# A fitted model's guesses for possibly hypothetical materials

* monolayer HfS2 on ZrN(100): ML-r2SCAN+rVV10 unrelaxed separation energy per unit area 1.74 J m⁻²
* SrGeSe2 (No. 6): ML-r2SCAN CBM effective mass 0.32 m_e
* Y4MgN3 (No. 194): ML-r2SCAN electron-phonon resistivity at 300 K 42.2 μΩ·cm
* 6H SiC (10-10)/monoclinic Cu2SiSe3 (010) stack, lattice match 2: ML-r2SCAN+rVV10 (remark: this method failed a lab check) ideal work of separation 2.17 J m⁻²
* Sn (I41/amd), dilute Mg solute: ML-r2SCAN solution enthalpy referenced to the pure solute element 0.01 eV
* 4H-SiC/Ta0.8Sm0.2O2.3 interface: ML-r2SCAN with hybrid band edges (remark: a learned potential made the glass; this method failed a lab check; 4f levels left out) ΔEc (Ta0.8Sm0.2O2.3 relative to 4H-SiC) 0.34 eV
* SrBaAg2Cl6 (No. 146): ML-r2SCAN+rVV10 formation energy from the elements -1.97 eV per atom
* In4Cu8Pd3Pt9 (No. 123): ML-r2SCAN Drude plasma energy ħΩ_p 4.75 eV
* La8ReZn7C8 (Cm): ML-r2SCAN electron-phonon resistivity at 300 K 162 μΩ·cm
* K2PbUO6 (No. 225): ML-GW (G0W0@r2SCAN) estimated VBM–CBM gap 3.40 eV
* Ca3Zn2Sn3 (No. 63): ML-r2SCAN Drude plasma energy ħΩ_p 1.62 eV
* Sr3Ga2Sc2P2O5 (No. 8): ML-HSE06 estimated VBM–CBM gap 2.05 eV